Estimates from a network trained on simulations for materials that may not exist (not first-principles results).

| formula | symmetry | theory | result |
|---|---|---|---|
| CdY2O4 | Pnma | ML-r²SCAN | electronic permittivity 4.13 |
| HfCaN2 | R-3c | ML-HSE06 | electronic permittivity 7.29 |
| Ce2Ge3O9 | P-1 | ML-r2SCAN+U and HSE06 | electronic permittivity 3.71 |
| SnNa8O6 | R-3 | ML-r²SCAN | electronic permittivity 2.94 |
| PtHfSrBaO6 | F-43m | ML-r²SCAN | electronic permittivity by r2SCAN 5.22 |
| Cs3MoO4(ONa)2·3H2O | C2/c | ML-r2SCAN and HSE06 | electronic permittivity 2.53 |
| LiCs3Si4 | P4bm | ML-r²SCAN | electronic permittivity by r2SCAN 5.80 |
| Ta3Tl4As6Pb2O28 | P4mm | ML-r2SCANh | electronic permittivity 4.23 |
| Ga3Al9O20 | P42/mnm | ML-HSE06 | electronic permittivity 3.32 |
| Cu2BaF8 | I-4 | ML-r2SCAN0 | electronic permittivity 2.35 |
| CuSrO2 | P3121 | ML-r2SCAN+U and HSE06 | electronic permittivity 4.15 |
| VLa4Sb5O16 | Pna21 | ML-r²SCAN | electronic permittivity 4.53 |
| FeMn7Mg8Ca8P16 | P21 | ML-HSE06 | electronic permittivity 8.6 |
| Rb3ZnO2F5 | P-6m2 | ML-HSE06 | electronic permittivity 2.03 |
| Ge4Se7F2 | C2221 | ML-r²SCAN | electronic permittivity by r2SCAN 4.99 |
| Cs2GeP2Se6 | Cmc21 | ML-r2SCAN+rVV10 and PBEsol+U | electronic permittivity 5.72 |
| ErAmO3 | R-3 | ML-r²SCAN | electronic permittivity 4.85 |
| SnPbI4 | P-3m1 | ML-r²SCAN | electronic permittivity by r2SCAN 5.74 |
| GaCuIrTa | P21212 | ML-r²SCAN | electronic permittivity 23.4 |
| ZrPtBe2O6 | Fm-3m | ML-r²SCAN | electronic permittivity 5.38 |
| BeAl2S4 | Pmn21 | ML-r²SCAN | electronic permittivity by r2SCAN 4.79 |
| VCu3O4 | C2/c | ML-r²SCAN | electronic permittivity by r2SCAN 7.95 |
| Ag6WS2O12 | P-42m | ML-r2SCAN and r2SCAN+rVV10 | electronic permittivity 3.76 |
| lutetium aluminum garnet (Al5Lu3O12) | - | ML-r²SCAN | electronic permittivity 3.45 |
| Bi2MgO4 | C2/m | ML-HSE06 | electronic permittivity 4.79 |
| AgKO | P21/c | ML-r²SCAN | electronic permittivity by r2SCAN 3.83 |
| V2Ca2O7 | C2/m | ML-HSE06 | electronic permittivity 3.37 |
| GaNaCl4 | P212121 | ML-r2SCAN and r2SCAN+rVV10 | electronic permittivity 2.68 |
| La2CuScS5 | Pnma | ML-r2SCANh | electronic permittivity 7.37 |
| Mo2Cr3O12 | Pccn | ML-HSE06 | electronic permittivity 4.67 |
| Zn5SeS4 | I-4m2 | ML-HSE06 | electronic permittivity 5.37 |
| PdAg3YO4 | P-1 | ML-r2SCAN and HSE06 | electronic permittivity 5.99 |